Approximate values from a learned model for known or invented materials:

Compound, Functional, Remark, ΔVth [V]
amorphous SiO2/HfO2 stack with an oxide layer whose cations are 50% strontium and 50% protactinium, ML-r2SCAN, a learned potential made the glass; this method failed a lab check; the HfO2 is largely crystalline, -0.555
amorphous SiO2/HfO2 stack with an oxide layer whose cations are 50% actinium and 50% yttrium, ML-r2SCAN, a learned potential made the glass; this method failed a lab check; the HfO2 is largely crystalline, -0.518
amorphous SiO2/HfO2 stack with an oxide layer whose cations are 50% cerium and 50% promethium, ML-r2SCAN, a learned potential made the glass; this method failed a lab check; the HfO2 is largely crystalline, -0.506
amorphous SiO2/HfO2 with an oxide layer of 50% Mo and 50% P, ML-r2SCAN, a learned potential made the glass; this method failed a lab check; the HfO2 is largely crystalline, -0.358
amorphous SiO2/HfO2 gate stack with 3.6×10¹⁴ cations/cm² in its GeO_x dipole layer, ML-r2SCAN, a learned potential made the glass; this method failed a lab check; the HfO2 is largely crystalline, -0.060
amorphous SiO2/HfO2 stack with an oxide layer whose cations are 75% lutetium and 25% calcium, ML-r2SCAN, a learned potential made the glass; this method failed a lab check; the HfO2 is largely crystalline, -0.420
amorphous SiO2/HfO2 stack with an oxide layer whose cations are 75% titanium and 25% niobium, ML-r2SCAN, a learned potential made the glass; this method failed a lab check; the HfO2 is largely crystalline, -0.121
amorphous SiO2/HfO2 stack with an oxide layer whose cations are 50% thulium and 50% yttrium, ML-r2SCAN, a learned potential made the glass; this method failed a lab check; the HfO2 is largely crystalline, -0.318